Crystal; Space group; Theory; Atomization energy per atom [eV/atom]
Mn3As2S6; No. 36; ML-r²SCAN+rVV10; 3.77
LaAuGa2Al4; P4/mmm; ML-DFT-r2SCAN; 4.02
C22H26AgF6N6O2Si; No. 2; ML-r²SCAN+rVV10; 4.77
C4H8O2As2; P21/c; ML-r²SCAN+rVV10; 4.16
YVOs2; No. 51; ML-DFT-r2SCAN; 6.58
NbMoCo2; No. 123; ML-DFT-r2SCAN; 5.36
Mn2Al12Co3NiS6; P2/m; ML-DFT-r2SCAN; 4.30
YNi3; No. 115; ML-DFT-r2SCAN; 4.79